Machine-learning estimates, not calculations

{"formula": "CsCl-type HoMg (100)/α-Ti3SiC2 (0001)", "xc": "ML-estimated r²SCAN+rVV10", "work of separation [J/m2]": 3.54}
{"formula": "cubic TiPtGe (110)/zircon-type ZrSiO4 (100)", "xc": "ML-estimated r²SCAN+rVV10", "work of separation [J/m2]": 1.88}